Estimated by a model fitted to DFT

| compound | symmetry | case | functional | migration barrier [eV] |
|---|---|---|---|---|
| hexagonal AlN (aluminium nitride) | P63mc, No. 186 | platinum hopping between interstitial positions, wurtzite, q=+2 | ML-r2SCAN | 1.68 |
| ZnO | P63mc | As migration by the interstitial mechanism, wurtzite, charge +5 | ML-estimated HSE06 | 1.98 |
| hexagonal SiC (carborundum) | P63mc, No. 186 | nitrogen hopping between interstitial positions, 4H, q=+1 | estimated r2SCAN | 2.48 |
| HfSiO4 | I41/amd | Sb migration by the interstitial mechanism, zircon-type, charge 0 | surrogate r2SCAN | 0.46 |
| Sc2O3 | Ia-3 | F migration by the interstitial mechanism, bixbyite, charge +1 | ML-estimated r2SCAN | 2.11 |
| InP | F-43m | Mn migration by the vacancy mechanism, zinc-blende, on In's site, paired with a vacancy of In, charge -3 | surrogate r2SCAN | 1.72 |
| SnO2 | P42/mnm | C migration by the interstitial mechanism, rutile, charge 0 | ML-estimated r2SCAN | 1.81 |
| cubic CaF2 (calcium difluoride) | Fm-3m, No. 225 | Vac(Ca)-mediated Hf(Ca) diffusion, fluorite-type, q=0 | surrogate HSE06 | 2.76 |